Estimates for ideal, clean interfaces

{"formula": "tetragonal InGaSb₂ (112) [zincblende (110)]/orthorhombic CaCl₂ (110)", "xc": "ML-predicted r2SCAN+rVV10", "work of separation [J/m²]": 0.24}
{"formula": "hexagonal Nb₂AlC (0001)/orthorhombic CsS (011)", "xc": "ML-predicted r2SCAN+rVV10", "remark": "this method failed a lab check: work of separation", "work of separation [J/m²]": 2.18}
{"formula": "CuZn (110) deposited on Ti-terminated aluminium diboride-type TiB₂ (0001)", "xc": "ML-predicted r2SCAN+rVV10", "remark": "this method has passed no lab check, and failed one on pairs that react", "work of separation [J/m²]": 4.1}
{"formula": "hexagonal NiSb (10-11)/α-Li₃N (11-20)", "xc": "ML-predicted r2SCAN+rVV10", "remark": "this method failed a lab check: work of separation", "work of separation [J/m²]": 2.26}
{"formula": "cubic ZrIr₃ (111)/cubic CdTe (100)", "xc": "ML-predicted r2SCAN+rVV10", "remark": "this method failed a lab check: work of separation", "work of separation [J/m²]": 2.09}
{"formula": "Fm-3m HfN(100) on Pm-3m YbHg(100)", "xc": "ML-predicted r2SCAN+rVV10", "work of separation [J/m²]": 1.8}
{"formula": "hexagonal NbSi₂ (0001)/hexagonal AlN (11-20)", "xc": "ML-predicted r2SCAN+rVV10", "remark": "this method failed a lab check: work of separation", "work of separation [J/m²]": 2.29}
{"formula": "tetragonal Ni₃P (100)/monoclinic TiO (20-1)", "xc": "ML-predicted r2SCAN+rVV10", "work of separation [J/m²]": 2.95}
{"formula": "orthorhombic CaSnO₃ (010)/monoclinic SrBi₂O₄ (100)", "xc": "ML-predicted r2SCAN+rVV10", "work of separation [J/m²]": 0.65}
{"formula": "rhombohedral Sr₂NBr (10-14)/rhombohedral La₂GeI₂ (0001)", "xc": "ML-predicted r2SCAN+rVV10", "work of separation [J/m²]": 0.36}
{"formula": "cubic ZnGa₂O₄ (100)/cubic SrO (100)", "xc": "ML-predicted r2SCAN+rVV10", "work of separation [J/m²]": 1.25}
{"formula": "rutile-type IrO₂ (101)/tetragonal TiAl₃ (101)", "xc": "ML-predicted r2SCAN+rVV10", "work of separation [J/m²]": 4.9}
{"formula": "P63/mmc CrSb(10-10) on I-42d MgGeAs2(100)", "xc": "ML-predicted r2SCAN+rVV10", "remark": "this method failed a lab check: work of separation", "work of separation [J/m²]": 1.01}
{"formula": "hexagonal ScB₂ (10-11)/tetragonal TiH₂ (101)", "xc": "ML-predicted r2SCAN+rVV10", "work of separation [J/m²]": 2.35}
{"formula": "Al (001) deposited on delafossite-type PtCoO₂ (11−20)", "xc": "ML-predicted r2SCAN+rVV10", "remark": "this method has passed no lab check, and failed one on pairs that react", "work of separation [J/m²]": 3.32}
{"formula": "body-centered cubic W (110)/cubic HoTe (100)", "xc": "ML-predicted r2SCAN+rVV10", "work of separation [J/m²]": 2.2}
{"formula": "hexagonal Zr (10-10)/hexagonal Ti (10-11)", "xc": "ML-predicted r2SCAN+rVV10", "work of separation [J/m²]": 3.82}
{"formula": "half-Heusler NbFeSb (110)/t-HfO₂ (100)", "xc": "ML-predicted r2SCAN+rVV10", "work of separation [J/m²]": 1.56}
{"formula": "face-centered cubic Ac (110)/hexagonal TaSi₂ (10-10)", "xc": "ML-predicted r2SCAN+rVV10", "work of separation [J/m²]": 2.54}
{"formula": "α-Zn₂SiO₄ (11-20)/wurtz-stannite Cu₂MgSiSe₄ (010)", "xc": "ML-predicted r2SCAN+rVV10", "work of separation [J/m²]": 0.49}
{"formula": "Pm-3n Mo3Si(100) on P-62m Pt2Ge(10-10)", "xc": "ML-predicted r2SCAN+rVV10", "work of separation [J/m²]": 4.4}
{"formula": "Ir (001) deposited on rock salt-type TaC (110)", "xc": "ML-predicted r2SCAN+rVV10", "remark": "this method has passed no lab check, and failed one on pairs that react", "work of separation [J/m²]": 5.76}
{"formula": "Cd (0001) deposited on β-NaFeO2-type MgSiN₂ (100)", "xc": "ML-predicted r2SCAN+rVV10", "remark": "this method failed its lab check", "work of separation [J/m²]": 1.03}
{"formula": "cubic TiC (100)/cubic RbCl (100)", "xc": "ML-predicted r2SCAN+rVV10", "remark": "this method failed a lab check: work of separation", "work of separation [J/m²]": 0.24}
{"formula": "monoclinic BiVO₄ (010)/rhombohedral CaCN₂ (01-12)", "xc": "ML-predicted r2SCAN+rVV10", "work of separation [J/m²]": 0.85}
{"formula": "cubic LaNi₂ (100)/orthorhombic Ca₂Sn (001)", "xc": "ML-predicted r2SCAN+rVV10", "remark": "this method failed a lab check: work of separation", "work of separation [J/m²]": 1.78}
{"formula": "hexagonal WN (0001)/NaCl-type PaAs (100)", "xc": "ML-predicted r2SCAN+rVV10", "work of separation [J/m²]": 4.03}
{"formula": "TiSi₂ (001) (Cmcm)/yellow TlI (111)", "xc": "ML-predicted r2SCAN+rVV10", "remark": "this method failed a lab check: work of separation", "work of separation [J/m²]": 0.52}
{"formula": "cubic TaC (100)/cubic ScPd₃ (110)", "xc": "ML-predicted r2SCAN+rVV10", "work of separation [J/m²]": 2.64}
{"formula": "tetragonal WSi₂ (101)/hexagonal Ti₂GaC (0001)", "xc": "ML-predicted r2SCAN+rVV10", "work of separation [J/m²]": 4.37}
{"formula": "cubic K₂PdCl₆ (110)/cubic InSb (110)", "xc": "ML-predicted r2SCAN+rVV10", "work of separation [J/m²]": 0.69}
{"formula": "P6/mmm MgB2(10-11) on P-3m1 CaO2H2(0001)", "xc": "ML-predicted r2SCAN+rVV10", "remark": "this method failed a lab check: work of separation", "work of separation [J/m²]": 0.46}